## CdMgYKSe2S2 in R3m, vacancy on the S sublattice
ML-DD-RSH-CAM results
remark: further charges may be stable
acceptor ionization energy (0/-): 3.29 eV

## Cu3Pd4Si in I4/mmm
ML-r2SCAN meta-GGA results
predicted energy band gap: 0.00 eV

## AlIn2AgO5 in P-6m2
ML-r2SCAN meta-GGA results
electronic dielectric constant: 4.25

## β-Ga1.25Al0.75O3/β-Ga1.75In0.25O3 on a (010) β-In0.25Ga1.75O3 substrate
an ML model of a dielectric-dependent hybrid with spin–orbit coupling results
remark: this method failed a lab check
VBO (β-Al0.75Ga1.25O3 relative to β-In0.25Ga1.75O3): 0.08 eV

## a-Si0.56Sc0.23Y0.21O0.89N0.593
an ML model of a learned potential results
ρ_mass: 3.58 g/cc

## InBa3Sb3 in Cmce
ML-r2SCAN+rVV10 results
B_0: 32.0 GPa

## Ag8Sc3Y4LaTe16 in C2/c
ML-r2SCAN+rVV10 results
average electron effective mass: 0.89 mₑ

## Fe4Ge3F24 in C2/m
ML-HSE06 hybrid DFT results
electronic dielectric constant: 2.30

## Cs2ZnBr4 in P21/m, (010) surface
ML-r2SCAN meta-GGA results
specific surface energy: 0.09 J/m^2

## La4Mn4SiSnGe2 (100) surface in Cmm2
ML-r2SCAN meta-GGA results
E_vac − E_F: 3.06 eV

## AgCdInSiP2S2 in P-421m
ML-GW (G₀W₀@r2SCAN) results
predicted energy band gap: 1.91 eV

## FeLaSe2 in Cmcm
ML-r2SCAN meta-GGA results
modulus of rigidity (G): 30.4 GPa

## a-(SrO)0.453(SiO2)0.384(Sc2O3)0.081(Ta2O5)0.081
an ML model of a learned potential results
ρ_mass: 4.35 g/cc

## Ca4CuN in C2/c
ML-r2SCAN meta-GGA results
formation energy: -0.39 eV/atom

## Hf3ZrCo in Cmmm, (010) surface
ML-r2SCAN+rVV10 results
E_vac − E_F: 3.73 eV

## a-Ge5Sb21Te74 (at.%)
ML-r2SCAN with HSE06's shift results
remark: a learned potential made the glass; this method failed a lab check
predicted E_g (Tauc): 0.52 eV

## amorphous Si54La39Ga7 oxide
ML-r2SCAN+rVV10 results
remark: a learned potential made the glass
modulus of elasticity: 75 GPa

## MgSr6Ba2 in Immm
ML-r2SCAN meta-GGA results
formation energy: 0.03 eV/atom

## P63mc GaN(11-20) on P63/mmc Al5C3N(0001)
ML-r2SCAN+rVV10 with HSE06 band edges results
VBO (GaN relative to Al5C3N): -0.79 eV

## Hf8ZnCu6Mo2Pd6 in I4mm, (110) surface
ML-r2SCAN meta-GGA results
specific surface energy: 1.89 J/m^2

## PbHfO3/BiAlO3 on AgNbO3(001)
an ML model of a dielectric-dependent hybrid with spin–orbit coupling results
remark: this method failed a lab check
CBO (BiAlO3 relative to PbHfO3): -0.71 eV

## Cu7InY2Ge4 (0001) surface in P-6m2
ML-r2SCAN+rVV10 results
E_vac − E_F: 4.36 eV

## La2BeO4 (121) surface in Pnma
ML-r2SCAN meta-GGA results
ionization potential (IP): 5.20 eV

## NaLiRuNbO6 in Pc
ML-HSE06 hybrid DFT results
predicted energy band gap: 2.04 eV

## Pbam Ca2SnO4(010) on R-3m Bi2Se3(0001)
ML-r2SCAN+rVV10 with HSE06 band edges results
VBO (Ca2SnO4 relative to Bi2Se3): -1.37 eV

## a-Ge41Si55S4 (at.%)
ML-r2SCAN+rVV10 results
remark: a learned potential made the glass
formation energy per atom: 0.16 eV/atom

## C in P63/mmc, dilute F at a substitutional site
ML-r2SCAN+rVV10 results
heat of solution with respect to the pure elemental solute: 4.60 eV

## face-centered cubic Pt, dilute Sn impurity
ML-r2SCAN meta-GGA results
heat of solution with respect to the pure elemental solute: -1.45 eV

## CdBe2N2H6F6 (01-11) surface in P-3
ML-r2SCAN+rVV10 results
ionization potential (IP): 7.97 eV

## KH6TeO6F in C2
ML-r2SCAN+rVV10 results
average electron effective mass: 0.68 mₑ

## Hf4SiN2 in Cmcm
ML-DFT (PBEsol) results
electron-phonon resistivity at 300 K: 55 μΩ-cm

## Cs2RaHF8 in R3c
ML-r2SCAN meta-GGA results
hole effective mass: 19.2 mₑ